## melt-quenched amorphous Ge10Si49As41
ML-r2SCAN+D3 results
remark: a learned potential made the glass
predicted E_g (without band tails): 1.63 eV

## melt-quenched amorphous Ga3Ge11Se86
ML-HSE06 hybrid DFT results
remark: a learned potential made the glass
predicted E_g (without band tails): 2.22 eV